{"compound": "KSr2Ga2", "space_group": "Cmc2_1, no. 36", "method": "ML-r2SCAN+rVV10", "remark": "probably metallic, and in good metals electrons carry most of the heat", "minimum lattice thermal conductivity [W m⁻¹ K⁻¹]": 0.30}
{"compound": "LaAl15NiPd18", "space_group": "Cmcm, no. 63", "method": "ML-r²SCAN", "remark": "probably metallic, and in good metals electrons carry most of the heat", "minimum lattice thermal conductivity [W m⁻¹ K⁻¹]": 0.9}
{"compound": "DyRhZn", "space_group": "Pnma, no. 62", "method": "ML-r²SCAN", "remark": "probably metallic, and in good metals electrons carry most of the heat", "minimum lattice thermal conductivity [W m⁻¹ K⁻¹]": 0.61}
{"compound": "SiUCN", "space_group": "R3m, no. 160", "method": "ML-r²SCAN", "remark": "probably metallic, and in good metals electrons carry most of the heat", "minimum lattice thermal conductivity [W m⁻¹ K⁻¹]": 1.2}
{"compound": "Ba4Ce2Lu3BiO13", "space_group": "R-3, no. 148", "method": "ML-r²SCAN", "minimum lattice thermal conductivity [W m⁻¹ K⁻¹]": 0.9}
{"compound": "Rh4GeY3", "space_group": "Pm", "method": "ML-r²SCAN", "remark": "probably metallic, and in good metals electrons carry most of the heat", "minimum lattice thermal conductivity [W m⁻¹ K⁻¹]": 0.70}
{"compound": "In6Cu2O", "space_group": "P2_1/c, no. 14", "method": "ML-r²SCAN", "remark": "probably metallic, and in good metals electrons carry most of the heat", "minimum lattice thermal conductivity [W m⁻¹ K⁻¹]": 0.47}
{"compound": "ordered Mg0.5Zn0.5S", "space_group": "Pmn2_1, no. 31", "method": "ML-r²SCAN", "minimum lattice thermal conductivity [W m⁻¹ K⁻¹]": 0.9}
{"compound": "CsBaNpS3", "space_group": "Cmcm, no. 63", "method": "ML-r2SCAN+rVV10", "minimum lattice thermal conductivity [W m⁻¹ K⁻¹]": 0.40}
{"compound": "YMgBi4", "space_group": "P-6m2, no. 187", "method": "ML-r²SCAN", "remark": "probably metallic, and in good metals electrons carry most of the heat", "minimum lattice thermal conductivity [W m⁻¹ K⁻¹]": 0.28}
{"compound": "Y4AlRh3", "space_group": "Pmmm, no. 47", "method": "ML-r²SCAN", "remark": "probably metallic, and in good metals electrons carry most of the heat", "minimum lattice thermal conductivity [W m⁻¹ K⁻¹]": 0.66}
{"compound": "Mg7Sc9In2SnRh3", "space_group": "P4/mmm, no. 123", "method": "ML-r²SCAN", "remark": "probably metallic, and in good metals electrons carry most of the heat", "minimum lattice thermal conductivity [W m⁻¹ K⁻¹]": 0.79}